Estimates for ideal, clean interfaces

Compound, Theory, Remark, Ideal work of separation [J/m^2]
CaZnF4(112) deposited on LaVO4(001), ML-estimated r2SCAN+rVV10, -, 1.2
Fm-3m NiSi2(110) on P-3m1 SrZn2P2(0001), ML-estimated r2SCAN+rVV10, this method failed a lab check: work of separation, 0.9
Zn(0001) on NaTaO3(001) (orthorhombic perovskite structure), ML-estimated r2SCAN+rVV10, this method failed a lab check: a work of adhesion's change between two substrates, 0.6
Pt3Ge2(001) deposited on SrSn2As2(0001), ML-estimated r2SCAN+rVV10, -, 0.8
VTc(111) deposited on Ba2Bi2O5(10-1), ML-estimated r2SCAN+rVV10, this method failed a lab check: work of separation, 2.7
MgCu2(100) deposited on PtTe2(0001), ML-estimated r2SCAN+rVV10, -, 1.3
CaMg2As2(0001) deposited on BaCu2O2(100), ML-estimated r2SCAN+rVV10, -, 1.3
Pnma Ni2Ge(101) on Im-3m Cr(111), ML-estimated r2SCAN+rVV10, -, 4.3
LaScO3(001) with an Al3Sc(111) overlayer, ML-estimated r2SCAN+rVV10, this method failed a lab check: a work of adhesion's change between two substrates, 1.4
TaAs(103) deposited on WN(10-10), ML-estimated r2SCAN+rVV10, -, 1
Ta(110) deposited on La2TiO5(100), ML-estimated r2SCAN+rVV10, this method failed a lab check: work of separation, 2
AuSn(0001) deposited on CuAu3(111), ML-estimated r2SCAN+rVV10, -, 2
Fm-3m Au(110) on Fm-3m Rh(100), ML-estimated r2SCAN+rVV10, -, 3.3
B-terminated ZrB2(0001) with a Be(0001) overlayer, ML-estimated r2SCAN+rVV10, "this method has passed no lab check, and failed one on pairs that react", 4
CuInO2(11-20) deposited on CsICl2(01-12), ML-estimated r2SCAN+rVV10, -, 0.5
NbGa3(001) deposited on ZrSiS(001), ML-estimated r2SCAN+rVV10, -, 1.1
TiIr3(110) deposited on cubic GaN(110), ML-estimated r2SCAN+rVV10, this method failed a lab check: work of separation, 2.7
Pnma Cr3C2(001) on I-42m Cu2CdGeTe4(001), ML-estimated r2SCAN+rVV10, this method failed a lab check: work of separation, 2.1
LiCl(100) deposited on NdOCl(001), ML-estimated r2SCAN+rVV10, -, 0.2
YPd3(110) deposited on Cs2TeCl6(110), ML-estimated r2SCAN+rVV10, this method failed a lab check: work of separation, 2.1
NbP(001) deposited on TmN(100), ML-estimated r2SCAN+rVV10, this method failed a lab check: work of separation, 4.6
Pm-3m ScAl3(110) on P4/nmm LaCuOSe(102), ML-estimated r2SCAN+rVV10, this method failed a lab check: work of separation, 1.6
Pt3Ge2(100) deposited on HfSi(001), ML-estimated r2SCAN+rVV10, -, 3.8
LiI(111) deposited on ZnP2(001), ML-estimated r2SCAN+rVV10, -, 0.4